tetragonal ZnF2(100) covered by orthorhombic BaZnF4(010) was studied in ML-r2SCAN+rVV10 with HSE06 band edges, where its valence band discontinuity ΔEv (positive if higher in BaZnF4) equals 0.2 eV.

Immm Li2PdO2(001) on Pnma LaRhO3(110) was studied in ML-r2SCAN+rVV10 with HSE06 band edges, where its valence band discontinuity ΔEv (positive if higher in Li2PdO2) equals -0.4 eV.

Within ML-r2SCAN+rVV10 with HSE06 band edges, Fm-3m CaO(100) on Pm-3m KHgF3(110) is found to have a valence band discontinuity ΔEv (positive if higher in CaO) of 0.7 eV.

Within ML-r2SCAN+rVV10 with HSE06 band edges, cubic LaAlO3(110) covered by orthorhombic RuAs2(010), fit 2 is found to have a valence band discontinuity ΔEv (positive if higher in RuAs2) of 2.3 eV.

Within ML-r2SCAN+rVV10 with HSE06 band edges, orthorhombic SrCaSi(100) covered by tetragonal K2HgO2(101) is found to have a valence band discontinuity ΔEv (positive if higher in K2HgO2) of -3.1 eV.

cubic Rb2TeCl6(111) covered by tetragonal Ca3BN3(110), fit 3 was studied in ML-r2SCAN+rVV10 with HSE06 band edges, where its valence band discontinuity ΔEv (positive if higher in Ca3BN3) equals 2.5 eV.

Within ML-r2SCAN+rVV10 with HSE06 band edges, C-type Gd2O3(110) covered by zircon-type YVO4(100) (remark: 4f levels left out) is found to have a valence band discontinuity ΔEv (positive if higher in YVO4) of -1.1 eV.

Within ML-r2SCAN+rVV10 with HSE06 band edges, hexagonal SrIn2P2(0001) covered by orthorhombic PbZrO3(100) is found to have a valence band discontinuity ΔEv (positive if higher in PbZrO3) of -1.5 eV.

cubic InP(110) covered by tetragonal CuAlS2(101) was studied in ML-r2SCAN+rVV10 with HSE06 band edges, where its valence band discontinuity ΔEv (positive if higher in CuAlS2) equals -0.3 eV.

Within ML-r2SCAN+rVV10 with HSE06 band edges, cubic FeSi(100) covered by cubic BaF2(111) is found to have a valence band discontinuity ΔEv (positive if higher in BaF2) of -5.2 eV.

Pmc21 AlGaN2(100) [wurtzite (11-20)] on P-3m1 BaMg2As2(10-11) was studied in ML-r2SCAN+rVV10 with HSE06 band edges, where its valence band discontinuity ΔEv (positive if higher in AlGaN2) equals -1.6 eV.

rhombohedral Al2O3(0001) covered by CsCl-type TlCl(100) was studied in ML-r2SCAN+rVV10 with HSE06 band edges, where its valence band discontinuity ΔEv (positive if higher in TlCl) equals 1.6 eV.

hexagonal WS2(0001) covered by cubic Li2Se(111) was studied in ML-r2SCAN+rVV10 with HSE06 band edges, where its valence band discontinuity ΔEv (positive if higher in Li2Se) equals 0.4 eV.

Within ML-r2SCAN+rVV10 with HSE06 band edges, orthorhombic BaSiN2(010) covered by half-Heusler HoNiSb(110) (remark: 4f levels left out) is found to have a valence band discontinuity ΔEv (positive if higher in HoNiSb) of 1.1 eV.

Within ML-r2SCAN+rVV10 with HSE06 band edges, Fm-3m NaBr(100) on P4/nmm Ba2OTe(001) is found to have a valence band discontinuity ΔEv (positive if higher in NaBr) of -2.1 eV.

tetragonal Ba2SnO4(001) covered by cubic Rb2TeCl6(111) was studied in ML-r2SCAN+rVV10 with HSE06 band edges, where its valence band discontinuity ΔEv (positive if higher in Rb2TeCl6) equals -1.2 eV.

Within ML-r2SCAN+rVV10 with HSE06 band edges, tetragonal CuGaS2(110) covered by B1 KI(100) is found to have a valence band discontinuity ΔEv (positive if higher in KI) of -1.1 eV.

cubic ZrO2(110) covered by rhombohedral ZnGeO3(0001) was studied in ML-r2SCAN+rVV10 with HSE06 band edges, where its valence band discontinuity ΔEv (positive if higher in ZnGeO3) equals -0.7 eV.

Within ML-r2SCAN+rVV10 with HSE06 band edges, P-3m1 SrZn2P2(0001) on Pbam Bi2Al4O9(100), fit 2 is found to have a valence band discontinuity ΔEv (positive if higher in SrZn2P2) of 2.1 eV.

Within ML-r2SCAN+rVV10 with HSE06 band edges, Fddd Sc2Te3(001) on P-3m1 ZrSe2(0001) is found to have a valence band discontinuity ΔEv (positive if higher in Sc2Te3) of 0.9 eV.

tetragonal InGaAs2(001) [zincblende (100)] covered by cubic PrN(100) was studied in ML-r2SCAN+rVV10 with HSE06 band edges (remark: 4f levels left out), where its valence band discontinuity ΔEv (positive if higher in PrN) equals -0.6 eV.

P6222 CrSi2(10-10) on Fm-3m ZrO2(111), fit 2 was studied in ML-r2SCAN+rVV10 with HSE06 band edges, where its valence band discontinuity ΔEv (positive if higher in CrSi2) equals 3.6 eV.

cubic BN(110) covered by orthorhombic CaNb2O4(011) was studied in ML-r2SCAN+rVV10 with HSE06 band edges, where its valence band discontinuity ΔEv (positive if higher in CaNb2O4) equals 3.0 eV.

Within ML-r2SCAN+rVV10 with HSE06 band edges, tetragonal Bi2OS2(001) covered by tetragonal CuGaSe2(110) is found to have a valence band discontinuity ΔEv (positive if higher in CuGaSe2) of 0.6 eV.

tetragonal Ca4As2O(001) covered by tetragonal RbAlF4(001) was studied in ML-r2SCAN+rVV10 with HSE06 band edges, where its valence band discontinuity ΔEv (positive if higher in RbAlF4) equals -5.0 eV.

hexagonal Si3N4(10-10) covered by rhombohedral LaAlO3(11-20) was studied in ML-r2SCAN+rVV10 with HSE06 band edges, where its valence band discontinuity ΔEv (positive if higher in LaAlO3) equals -1.9 eV.

Within ML-r2SCAN+rVV10 with HSE06 band edges, orthorhombic BaZnOS(010) covered by NaCl-type LiH(100) is found to have a valence band discontinuity ΔEv (positive if higher in LiH) of 0.9 eV.

hexagonal MoS2(0001) covered by rhombohedral InSe(0001) was studied in ML-r2SCAN+rVV10 with HSE06 band edges, where its valence band discontinuity ΔEv (positive if higher in InSe) equals 0.0 eV.

Within ML-r2SCAN+rVV10 with HSE06 band edges, cubic BeS(110) covered by cubic MgSe(100) is found to have a valence band discontinuity ΔEv (positive if higher in MgSe) of 0.9 eV.

orthorhombic BaCu2Se2(100) covered by phase III KNO3(11-20), fit 2 was studied in ML-r2SCAN+rVV10 with HSE06 band edges, where its valence band discontinuity ΔEv (positive if higher in KNO3) equals -3.8 eV.

Within ML-r2SCAN+rVV10 with HSE06 band edges, rhombohedral RbDyS2(11-20) covered by cubic BAs(111)B (remark: 4f levels left out) is found to have a valence band discontinuity ΔEv (positive if higher in BAs) of 2.1 eV.

orthorhombic InGaN2(010) [wurtzite (10-10)] covered by half-Heusler NdPdBi(110) was studied in ML-r2SCAN+rVV10 with HSE06 band edges (remark: 4f levels left out), where its valence band discontinuity ΔEv (positive if higher in NdPdBi) equals 1.7 eV.